Neural-network predictions (not first-principles results)

crystal	space group	system	functional	remark	result
KBr (100) on trigonal SiO2 (10-10)	-	-	ML-r2SCAN+rVV10 with HSE06 band edges	-	ΔE_v (KBr relative to SiO2) 1.8 eV
Ge (110) contacted by PtGe2	-	-	ML-r2SCAN with HSE06 band edges	this method failed a lab check	electron Schottky barrier 0.7 eV
orthorhombic InFeO3	Fmmm, orthorhombic	-	ML-r2SCAN+U	-	orientation-averaged linear expansion coefficient α(300 K) 6 10⁻⁶/K
orthorhombic CdTe2O5	Pbcn, orthorhombic	evaluated at temperature T = 300 K	ML-DFT-r2SCAN	-	lattice thermal conductivity without isotope scattering 1.3 W m⁻¹ K⁻¹
orthorhombic NbPd	Cmme, orthorhombic	-	ML-DFT-r2SCAN	-	E_f -0.3 eV/atom
trigonal KLaSc6Ge8Pd4Au10	P3m1, trigonal	-	ML-DFT-r2SCAN	-	compression modulus 90 GPa
KTaxSb1−xO3 (x = 0.5)/CaZrxTi1−xO3 (x = 0.75) on a (001) SrTiO3 substrate	-	-	an ML model of a dielectric-dependent hybrid + SOC	this method failed a lab check	ΔE_c (CaZr0.75Ti0.25O3 relative to KTa0.5Sb0.5O3) 0.0 eV
wurtz-kesterite Li2ZnSnS4	-	(010) surface plane	ML-r2SCAN+rVV10	-	ionisation energy 6.5 eV
K2Se3 (010) on KDyS2 (10-11)	-	-	ML-r2SCAN+rVV10 with HSE06 band edges	4f levels left out	ΔE_v (K2Se3 relative to KDyS2) 0.7 eV
RbReN2	Cmce	-	ML-r2SCAN+rVV10	-	predicted band gap 0.0 eV
tetragonal Hg3CaTe4	I-42m, tetragonal	tellurium self-interstitial	ML-r2SCAN+rVV10 with HSE06 band edges	further charges may be stable	ε(+/0) − E_v 0.4 eV
K2Cd2(SO4)3	P212121	(010) surface	ML-DFT-r2SCAN	-	ionisation energy 7.0 eV
orthorhombic Rb2O2	Immm, orthorhombic	-	ML-r2SCAN+rVV10	-	E_f -1.2 eV/atom
SiGe (110) contacted by Ti3AlC2	-	-	ML-DFT-r2SCAN	-	specific interface energy γ_i -0.8 J/m2
SiO2/HfO2 (amorphous, oxide dipole layer with La/Ag = 75/25)	-	-	ML-DFT-r2SCAN	a learned potential made the glass; this method failed a lab check; the HfO2 is largely crystalline	gate threshold voltage shift -0.82 V
TiH2Cl3	P63/mmc	-	ML-DFT-HSE06	-	predicted band gap 2.6 eV
FeRh (100)/BeO (10-10) Schottky contact	-	-	ML-r2SCAN+rVV10 with HSE06 band edges	this method failed a lab check	electron Schottky barrier 5.0 eV
trigonal ordered MgSe0.5S0.5	P3m1, trigonal	-	ML-DFT-r2SCAN	-	ε_s 7
Li (110)/AlTi4N3 (0001) interface	-	-	ML-r2SCAN+rVV10	this method failed a lab check	W_sep 2.2 J/m2
Re (0001) on a W2C (101) substrate	-	-	ML-r2SCAN+rVV10	this method failed a lab check	W_sep 4.8 J/m2
rhombohedral MoS2 (0001)/Th2N2Te (103) interface	-	-	ML-r2SCAN+rVV10	this method failed a lab check	W_sep 0.5 J/m2
orthorhombic (H3O)K(HSO4)2	Pnma, orthorhombic	-	ML-DFT-r2SCAN	-	E_f -1.4 eV/atom
Ga2AsSb (001) contacted by TiAl	-	-	ML-DFT-r2SCAN	-	specific interface energy γ_i 0.5 J/m2
triclinic C28H18N4O8Mg2	P-1, triclinic	-	ML-r2SCAN+rVV10	-	E_f -0.4 eV/atom